Surrogate-model predictions

orthorhombic Ti6Ge5(011)/antiperovskite Ti3AlN(110) by ML-r2SCAN+rVV10 -> work of separation (WoS) 3.8 J/m²